compound & space group & functional & constant-volume specific heat capacity at 298 K [J g⁻¹ K⁻¹] \\
\hline
Ba12Ta4Ti7VO36 & P-3m1 & ML-r2SCAN+U & 0.365 \\
PdTa₂O₆ (palladium tantalum oxide) & C2/c, No. 15 & ML-r2SCAN & 0.298 \\
TbMnZn2Ir2 & I4/mmm & ML-r2SCAN & 0.195 \\
Mg₂ScCr₃Se₈ (magnesium scandium chromium selenide) & R3̄m, No. 166 & ML-r2SCAN & 0.371 \\
Eu₄Mg₄Se₃SO₄ & P3m1, No. 156 & ML-r2SCAN & 0.340 \\
Rh₅PdSb₃ (rhodium palladium antimonide) & P6₃/mcm, No. 193 & ML-r2SCAN & 0.220 \\
Nb-Zn compound NbZn & Cmcm, No. 63 & ML-r2SCAN & 0.297 \\
LaAg2K2 & C2 & ML-r2SCAN & 0.287 \\
CoAsS & Pca2₁, No. 29 & ML-r2SCAN & 0.391 \\
LiBiSe₂ (lithium bismuth selenide) & P3m1, No. 156 & ML-r2SCAN+rVV10 & 0.250 \\
SnSb₂O₃F₂ & P321, No. 150 & ML-r2SCAN+rVV10 & 0.376 \\
AgBi₅S₈ (silver bismuth sulfide) & F4̄3m, No. 216 & ML-r2SCAN+rVV10 & 0.233 \\
Cu-Ni-Sn compound CuNiSn & I4/mmm, No. 139 & ML-r2SCAN & 0.297 \\
RbY₃(SO₄)₂(OH)₆ & R3̄m, No. 166 & ML-r2SCAN+U & 0.626 \\
BiAl(BO₃)₂ & R3̄, No. 148 & ML-r2SCAN & 0.430 \\
CrCuGeP4Ru3 & P-1 & ML-r2SCAN & 0.357 \\
AgHg2AlSe2S2 & Cm & ML-r2SCAN+rVV10 & 0.244 \\
RbCuThS₃ (rubidium copper thorium sulfide) & Cmcm, No. 63 & ML-r2SCAN+rVV10 & 0.294 \\
RbHf₂Sc₆In₂N₁₁ & C2/m, No. 12 & ML-r2SCAN & 0.396 \\
Cu-Au-Al compound Cu₄Au₃Al & P4/mmm, No. 123 & ML-r2SCAN & 0.219 \\
LaGaTe2 & P21/m & ML-r2SCAN+rVV10 & 0.210 \\
CsMgCl3 & P63/mmc & ML-r2SCAN & 0.452 \\
Rh-V-In compound Rh₂VIn & I4/mmm, No. 139 & ML-r2SCAN & 0.250 \\
Y₂Se₂Te & Immm, No. 71 & ML-r2SCAN+rVV10 & 0.258 \\